Surrogate-model predictions

formula & system & theory & energy lowering upon pairing, Sr_Zr(0) + W_Zr(+2) → Sr_Zr–W_Zr(+2) [eV] \\
\hline
monoclinic ZrO2 & Sr on the Zr site paired with a W atom occupying a Zr site & ML-estimated HSE06 & 0.33 \\